Surrogate-model predictions

formula	theory	remark	result
Cmcm Zr3AlN(021) on P-3m1 NiTe2(0001)	surrogate r²SCAN+rVV10	-	work of separation per unit area 2.13 J/m^2
SrH2(100) with a CaMoO4(001) overlayer	surrogate r²SCAN+rVV10	-	work of separation per unit area 0.99 J/m^2
W2C(101) with a VTc(111) overlayer	surrogate r²SCAN+rVV10	-	work of separation per unit area 5.53 J/m^2
ZnSnAs2(110) with a Co2B(101) overlayer	surrogate r²SCAN+rVV10	this method failed a lab check: work of separation	work of separation per unit area 2.21 J/m^2
I41/amd WB(001) on R-3m KNdS2(10-11)	surrogate r²SCAN+rVV10	this method failed a lab check: work of separation	work of separation per unit area 0.56 J/m^2
Cu(001)/Bi2O3(−101) (bismite structure)	surrogate r²SCAN+rVV10	this method failed a lab check: a work of adhesion's change between two substrates	interface separation energy 1.07 J/m^2
Sr2B2O5(101) with a CdF2(110) overlayer	surrogate r²SCAN+rVV10	-	work of separation per unit area 1.08 J/m^2
La(111)/YSi(010) (CrB structure)	surrogate r²SCAN+rVV10	this method has passed no lab check, and failed one on pairs that react	interface separation energy 1.78 J/m^2